Approximate values from a learned model for materials that may not exist.

We ran ML-r²SCAN, quasi-harmonic to first order on Na14Ca7Mg8GaF47 (space group Pm) and found that its direction-averaged linear expansion coefficient α_L(300 K) computed with the r2SCAN functional is 21.4 ×10⁻⁶ K⁻¹.

We ran ML-r²SCAN, quasi-harmonic to first order on CaLu2Se4 (space group Pnma) and found that its direction-averaged linear expansion coefficient α_L(300 K) computed with the r2SCAN functional is 12.2 ×10⁻⁶ K⁻¹.

We ran ML-r²SCAN, quasi-harmonic to first order on Gd2Y2AlRh3 (space group R-3m) and found that its direction-averaged linear expansion coefficient α_L(300 K) computed with the r2SCAN functional is 10.8 ×10⁻⁶ K⁻¹.

When HfTiMo2N2 (space group Cc) is calculated with ML-r²SCAN, quasi-harmonic to first order, the direction-averaged linear expansion coefficient α_L(300 K) computed with the r2SCAN functional is 5.5 ×10⁻⁶ K⁻¹.